Surrogate-model predictions

| Compound | Theory | Remark | Result |
|---|---|---|---|
| film of Im-3m Fe(110) on R-3m NaYS2(10-14) | ML-estimated r2SCAN+rVV10 | this method failed a lab check: work of separation | ideal work of separation (W_sep) 1.39 J m-2 |
| NbN(001) covered by Bi(0001) | ML-estimated r2SCAN+rVV10 | this method has passed no lab check, and failed one on pairs that react | separation work 0.86 J m-2 |
| film of Pm-3m NbIr3(110) on C2/c BiO2(100) | ML-estimated r2SCAN+rVV10 | this method failed a lab check: work of separation | ideal work of separation (W_sep) 3.33 J m-2 |
| film of P-6m2 NbN(10-10) on P6_3/mmc RhTe(10-10) | ML-estimated r2SCAN+rVV10 | - | ideal work of separation (W_sep) 0.45 J m-2 |
| Pm-3m TiTc(110) on Pm-3m YbHg(110) | ML-estimated r2SCAN+rVV10 | - | ideal work of separation (W_sep) 2.69 J m-2 |
| I4/mmm In(101) on R-3 CaSnO3(0001) | ML-estimated r2SCAN+rVV10 | this method failed a lab check: work of separation | ideal work of separation (W_sep) 0.63 J m-2 |
| film of I4/mmm In(101) on P4/mbm Nb3Si2(111) | ML-estimated r2SCAN+rVV10 | - | ideal work of separation (W_sep) 2.5 J m-2 |
| film of R-3m PdCoO2(01-12) on P4_2/mnm IrO2(100) | ML-estimated r2SCAN+rVV10 | - | ideal work of separation (W_sep) 2.08 J m-2 |